Calculated results with some random noise added

approximate HSE06 predicts that P$_{\mathrm{Si}}$–P$_{\mathrm{C}}$ in 4H-SiC has a binding energy (positive if they attract) (P_C(+1) + P_Si(+1) + 2 e⁻ → P_C–P_Si(0)) of 1.05 eV.